formula, functional, remark, result
"PbHfO3/KNbO3 heterostructure, (001) orientation, at the in-plane lattice constant of La0.5Y0.5LuO3", an ML model of a dielectric-dependent hybrid+SOC, this method failed a lab check, band offset VBM(PbHfO3) − VBM(KNbO3) 0.47 eV
"β-Al1.25Ga0.75O3/β-In0.25Ga1.75O3 heterostructure, (010) orientation, at the in-plane lattice constant of β-Al0.5Ga1.5O3", an ML model of a dielectric-dependent hybrid+SOC, this method failed a lab check, band offset VBM(β-Al1.25Ga0.75O3) − VBM(β-In0.25Ga1.75O3) -0.05 eV
"NaNbO3/SrSnO3 heterostructure, (001) orientation, at the in-plane lattice constant of KTaO3", an ML model of a dielectric-dependent hybrid+SOC, this method failed a lab check, band offset VBM(NaNbO3) − VBM(SrSnO3) 0.73 eV
"Sr0.5Ca0.5Zr0.75Hf0.25O3/SrSnO3 heterostructure, (001) orientation, at the in-plane lattice constant of SrSn0.75Ti0.25O3", an ML model of a dielectric-dependent hybrid+SOC, this method failed a lab check, band offset VBM(Sr0.5Ca0.5Zr0.75Hf0.25O3) − VBM(SrSnO3) 0.21 eV
"β-Al0.75In0.25GaO3/β-In0.5Ga1.5O3 heterostructure, (001) orientation, at the in-plane lattice constant of β-AlGaO3", an ML model of a dielectric-dependent hybrid+SOC, this method failed a lab check, band offset VBM(β-Al0.75In0.25GaO3) − VBM(β-In0.5Ga1.5O3) -0.19 eV
"CaSnO3/Ba0.5Ca0.5Zr0.25Hf0.75O3 heterostructure, (001) orientation, at the in-plane lattice constant of SrTiO3", an ML model of a dielectric-dependent hybrid+SOC, this method failed a lab check, band offset VBM(CaSnO3) − VBM(Ba0.5Ca0.5Zr0.25Hf0.75O3) -0.36 eV
"β-Ga2O3/β-Al1.25Ga0.75O3 heterostructure, (001) orientation, at the in-plane lattice constant of β-Ga2O3", an ML model of a dielectric-dependent hybrid+SOC, this method failed a lab check, band offset VBM(β-Ga2O3) − VBM(β-Al1.25Ga0.75O3) 0.19 eV
"β-Al1.25Ga0.75O3/β-Al1.5Ga0.5O3 heterostructure, (010) orientation, at the in-plane lattice constant of β-Ga2O3", an ML model of a dielectric-dependent hybrid+SOC, this method failed a lab check, band offset VBM(β-Al1.25Ga0.75O3) − VBM(β-Al1.5Ga0.5O3) 0.07 eV
"β-Al1.5In0.5O3/β-In0.25Ga1.75O3 heterostructure, (010) orientation, at the in-plane lattice constant of β-Al0.75In0.25GaO3", an ML model of a dielectric-dependent hybrid+SOC, this method failed a lab check, band offset VBM(β-Al1.5In0.5O3) − VBM(β-In0.25Ga1.75O3) -0.20 eV
PbZr0.25Ge0.75O3/NaSbO3 on Ca0.5Pb0.5Zr0.5Ge0.5O3(001), an ML model of a dielectric-dependent hybrid+SOC, this method failed a lab check, band offset VBM(PbZr0.25Ge0.75O3) − VBM(NaSbO3) 1.52 eV
"PbZrO3/KTa0.75Nb0.25O3 heterostructure, (001) orientation, at the in-plane lattice constant of KTaO3", an ML model of a dielectric-dependent hybrid+SOC, this method failed a lab check, band offset VBM(PbZrO3) − VBM(KTa0.75Nb0.25O3) 0.92 eV
"CaSn0.25Ti0.75O3/NaTa0.25Sb0.75O3 heterostructure, (001) orientation, at the in-plane lattice constant of AgNbO3", an ML model of a dielectric-dependent hybrid+SOC, this method failed a lab check, band offset VBM(CaSn0.25Ti0.75O3) − VBM(NaTa0.25Sb0.75O3) 0.50 eV